Learned estimates of DFT results for real and hypothetical materials (not calculations).

BePd4S5 (P-4m2, no. 115); ML-HSE06; predicted VBM–CBM gap: 1.2 eV
As2Ca3CdSe2Zn (R3m, no. 160); ML-HSE06; predicted VBM–CBM gap: 1.5 eV